Estimated by a model fitted to DFT

Task: estimate the ML-r2SCAN+rVV10 result for Cu (111) deposited on YPo (100).
Answer: work of separation (WoS) 1.6 J m⁻²

Q: What does ML-r2SCAN+rVV10 give for Ni$_3$Si (110) deposited on CrB (010)?
A: The work of separation (WoS) is 5.07 J m⁻².

Q: What does ML-r2SCAN+rVV10 give for TiSb$_2$ (110) deposited on ScSb (100)?
A: The work of separation (WoS) is 1.1 J m⁻².

Task: estimate the ML-r2SCAN+rVV10 result for Cs$_2$O (10-14) deposited on ZnSe (100).
Answer: work of separation (WoS) 1.02 J m⁻²

Q: What does ML-r2SCAN+rVV10 give for VNi$_3$ (001) deposited on KLaTe$_2$ (10-14) (remark: this method failed a lab check: work of separation)?
A: The work of separation (WoS) is 1.58 J m⁻².

Q: What does ML-r2SCAN+rVV10 give for cubic La (110) deposited on LiZnN (100) (remark: this method failed a lab check: work of separation)?
A: The work of separation (WoS) is 2.56 J m⁻².

Q: What does ML-r2SCAN+rVV10 give for MoN (10-10) deposited on Re (0001)?
A: The work of separation (WoS) is 4.17 J m⁻².

Q: What does ML-r2SCAN+rVV10 give for Dy (10-10) deposited on TmAu (100)?
A: The work of separation (WoS) is 2.8 J m⁻².

Q: What does ML-r2SCAN+rVV10 give for P213 CoSi(100) on F-43m InAs(100) (remark: this method failed a lab check: work of separation)?
A: The work of separation (WoS) is 2.05 J m⁻².

Task: estimate the ML-r2SCAN+rVV10 result for K$_3$OI (100) deposited on hexagonal GaN (11-20).
Answer: work of separation (WoS) 1.71 J m⁻²

Task: estimate the ML-r2SCAN+rVV10 result for I-42d MgGeP2(101) on Cmcm KCuO2(010).
Answer: work of separation (WoS) 1.42 J m⁻²

Task: estimate the ML-r2SCAN+rVV10 result for NiSi (001) deposited on RbTbSe$_2$ (10-11) (remark: this method failed a lab check: work of separation).
Answer: work of separation (WoS) 0.74 J m⁻²

Task: estimate the ML-r2SCAN+rVV10 result for I41/a CaZnF4(101) on I-42d ZnGeP2(101).
Answer: work of separation (WoS) 0.88 J m⁻²

Q: What does ML-r2SCAN+rVV10 give for Pbcn V2C(010) on Pnma NiSi(011)?
A: The work of separation (WoS) is 4.02 J m⁻².

Q: What does ML-r2SCAN+rVV10 give for Hf (10-11) deposited on FeAs$_2$ (010) (remark: this method failed a lab check: work of separation)?
A: The work of separation (WoS) is 3.35 J m⁻².

Task: estimate the ML-r2SCAN+rVV10 result for LuMg (100) deposited on CoGe$_2$ (110).
Answer: work of separation (WoS) 3.72 J m⁻²

Q: What does ML-r2SCAN+rVV10 give for Bi$_2$MoO$_6$ (100) deposited on Ag$_2$ZnSnS$_4$ (001)?
A: The work of separation (WoS) is 0.62 J m⁻².

Q: What does ML-r2SCAN+rVV10 give for Bi$_2$S$_3$ (100) deposited on PtO$_2$ (100)?
A: The work of separation (WoS) is 1.24 J m⁻².

Task: estimate the ML-r2SCAN+rVV10 result for TiH$_2$ (112) deposited on HfN (100).
Answer: work of separation (WoS) 1.92 J m⁻²

Task: estimate the ML-r2SCAN+rVV10 result for Pb (001) on Ta-terminated TaN (10−12) (tungsten carbide structure) (remark: this method has passed no lab check, and failed one on pairs that react).
Answer: interfacial cleavage energy 2.32 J m⁻²

Q: What does ML-r2SCAN+rVV10 give for Pm-3m ZrRu(100) on Im-3m W(100)?
A: The work of separation (WoS) is 7.51 J m⁻².

Q: What does ML-r2SCAN+rVV10 give for Pbam Ti9Se2(010) on P63/mmc Co(10-11)?
A: The work of separation (WoS) is 3.29 J m⁻².

Q: What does ML-r2SCAN+rVV10 give for C2/m Ta2Te3(20-1) on Pnma Pt2Ge3(100)?
A: The work of separation (WoS) is 1.03 J m⁻².

Q: What does ML-r2SCAN+rVV10 give for P4/nmm TmOI(001) on R-3m RbNdS2(10-14)?
A: The work of separation (WoS) is 0.35 J m⁻².